{"formula": "BaLaCrO4(110) slab", "sg": "I4mm, #107", "xc": "ML-r2SCAN+U", "occupied surface-state energy relative to the VBM [eV]": 0.18}
{"formula": "Sr2Fe(PO4)2", "sg": "P21/c", "case": "(10-2) surface", "xc": "ML-r2SCAN+U", "occupied surface-state energy relative to the VBM [eV]": 0.18}
{"formula": "Na5Fe5Cl8F12(001) slab", "sg": "P2/m, #10", "xc": "ML-r2SCAN+U", "occupied surface-state energy relative to the VBM [eV]": 0.19}
{"formula": "MgSiTeO5", "sg": "Cmcm", "case": "(170) surface", "xc": "ML-r2SCAN+rVV10", "occupied surface-state energy relative to the VBM [eV]": 0.6}
{"formula": "Ag2BeSnS4(001) slab", "sg": "I-4, #82", "xc": "ML-r2SCAN", "occupied surface-state energy relative to the VBM [eV]": 0.37}
{"formula": "Ra2Sr2As2O(112) slab", "sg": "I4/mmm, #139", "xc": "ML-r2SCAN+rVV10", "occupied surface-state energy relative to the VBM [eV]": 0.17}
{"formula": "LaO2(11-1) slab", "sg": "C2/m, #12", "xc": "ML-r2SCAN", "occupied surface-state energy relative to the VBM [eV]": 0.38}
{"formula": "CsRuMo2O8(10-1) slab", "sg": "P2/c, #13", "xc": "ML-r2SCAN", "occupied surface-state energy relative to the VBM [eV]": 0.16}
{"formula": "CuZnSnO4(001) slab", "sg": "Imma, #74", "xc": "ML-r2SCAN", "occupied surface-state energy relative to the VBM [eV]": 0.26}
{"formula": "B4GeO8(001) slab", "sg": "C2/m, #12", "xc": "ML-r2SCAN", "occupied surface-state energy relative to the VBM [eV]": 1.2}
{"formula": "Zr3CrN6(130) slab", "sg": "Cmc21, #36", "xc": "ML-r2SCAN", "occupied surface-state energy relative to the VBM [eV]": 0.35}
{"formula": "NdTa3O9(001) slab", "sg": "P21/m, #11", "xc": "ML-r2SCAN", "occupied surface-state energy relative to the VBM [eV]": 0.46}
{"formula": "Mg2HgZnSe4", "sg": "I-42m", "case": "(001) surface", "xc": "ML-r2SCAN+rVV10", "occupied surface-state energy relative to the VBM [eV]": 0.40}
{"formula": "K4CuSi2O7(10-1) slab", "sg": "P-1, #2", "xc": "ML-r2SCAN", "occupied surface-state energy relative to the VBM [eV]": 0.16}
{"formula": "Ba3MnSe5O17(001) slab", "sg": "Pnma, #62", "xc": "ML-r2SCAN", "occupied surface-state energy relative to the VBM [eV]": 0.35}
{"formula": "LaAg(CO3)2(100) slab", "sg": "C2/c, #15", "xc": "ML-r2SCAN", "occupied surface-state energy relative to the VBM [eV]": 0.26}
{"formula": "BaZnO2", "sg": "Pna21", "case": "(100) surface", "xc": "ML-r2SCAN", "occupied surface-state energy relative to the VBM [eV]": 0.32}
{"formula": "Y3Sn6N11(100) slab", "sg": "P4bm, #100", "xc": "ML-r2SCAN", "occupied surface-state energy relative to the VBM [eV]": 0.32}
{"formula": "Sb2CSe(110) slab", "sg": "I-42d, #122", "xc": "ML-r2SCAN", "occupied surface-state energy relative to the VBM [eV]": 0.16}
{"formula": "Na2SrP2O7(-111) slab", "sg": "P-1, #2", "xc": "ML-r2SCAN", "occupied surface-state energy relative to the VBM [eV]": 0.39}
{"formula": "Sr3B2W2O12(11-1) slab", "sg": "Cm, #8", "xc": "ML-r2SCAN", "occupied surface-state energy relative to the VBM [eV]": 0.49}
{"formula": "Ra3O2S(10-12) slab", "sg": "P-3m1, #164", "xc": "ML-r2SCAN", "occupied surface-state energy relative to the VBM [eV]": 0.21}
{"formula": "ZrO2(110) slab", "sg": "P42/mnm, #136", "xc": "ML-r2SCAN", "occupied surface-state energy relative to the VBM [eV]": 0.37}
{"formula": "SrBCuSe3", "sg": "Cmcm", "case": "(011) surface", "xc": "ML-r2SCAN", "occupied surface-state energy relative to the VBM [eV]": 0.34}
{"formula": "LaSe3O8(110) slab", "sg": "P42/m, #84", "xc": "ML-r2SCAN", "occupied surface-state energy relative to the VBM [eV]": 0.19}
{"formula": "Na14Mn2O9(0001) slab", "sg": "P-3, #147", "xc": "ML-r2SCAN+U", "occupied surface-state energy relative to the VBM [eV]": 0.17}
{"formula": "CoAs2O6", "sg": "C2/c", "case": "(001) surface", "xc": "ML-r2SCAN+U", "occupied surface-state energy relative to the VBM [eV]": 0.32}
{"formula": "Sc2XeF10(001) slab", "sg": "P-1, #2", "xc": "ML-r2SCAN+U+rVV10", "occupied surface-state energy relative to the VBM [eV]": 0.28}
{"formula": "AgLuO2(10-10) slab", "sg": "P63/mmc, #194", "xc": "ML-r2SCAN", "occupied surface-state energy relative to the VBM [eV]": 0.26}
{"formula": "SrAgSeF(101) slab", "sg": "P4/nmm, #129", "xc": "ML-r2SCAN", "occupied surface-state energy relative to the VBM [eV]": 0.6}
{"formula": "NaNO3", "sg": "R-3c", "case": "(10-14) surface", "xc": "ML-r2SCAN", "occupied surface-state energy relative to the VBM [eV]": 0.22}
{"formula": "DyFe(CN)6", "sg": "P63/mmc", "case": "(0001) surface", "xc": "ML-r2SCAN", "occupied surface-state energy relative to the VBM [eV]": 0.43}